Learned estimates of DFT results for materials that may not exist (not simulated directly):

Within ML-r2SCAN, Ca7Hf3Zn3Si2Ge6 (space group Cmcm) is found to have an ε_2 at 2 eV excluding the intraband (Drude) term of 18.0.